Estimates, from a fitted model

For each compound: ML-estimated bulk modulus [GPa]; ML-estimated formation enthalpy [eV atom⁻¹]; ML-estimated atomic volume [Å³ per atom]; ML-estimated thermal conductivity [W/(m K)]; ML-estimated maximum zone-centre phonon frequency [cm-1]
Pr3Nd3EuDy2O13: 132 -3.7 15.46 1.7 598
N3Zr2: 222 -1.7 10.98 7.4 721
Nd2O4Zn (I4_1/a): 132 -3.2 14.27 2.7 589
RhBi3: 68 -0.16 26.8 6.2 168
SmCoTe5 (P4/mmm): 43.6 -0.65 27.9 9 213
FeO7P2Zn: 87 -2.3 11.11 2.6 1196
C4CaN4P2: 43.5 -0.23 14.76 5.4 2055
As13Ir20Zr6: 219 -0.56 15.53 6.0 276
GdIO: 38.1 -3.0 24.6 2.7 482
CaCuO8Si2Ti: 97 -2.9 11.95 2.7 1070
Li0.9Ag0.1I: 18.7 -1.3 28.9 0.64 218
LaO4: 87 -2.0 13.67 2.6 1084
O6Pb3Pt: 96 -1.0 14.74 1.7 623
As3FeO9: 64 -1.5 12.95 5.2 983
Ne0.9N0.1: 3.95 -0.80 16.33 2.2 1726
GeW: 227 -0.01 15.15 13 286
BrPt: 29.7 -0.21 23.4 9 246
NP6: 34.1 -0.02 18.27 13 792
Hf2Na4O12Si3: 98 -3.1 12.56 2.9 1060
Ti0.17Mg0.83N: 124 -1.1 11.39 6.1 828
LuRh3: 181 -0.56 15.84 36 231
Fe2.925Ca0.081Mn0.0035Mg0.0656Al1.9Si3O12: 178 -2.8 9.58 4.3 1012
Fe0.97Ni0.03: 156 0.01 11.79 68 308
CoLa2P3: 87 -1.3 21.0 5.1 343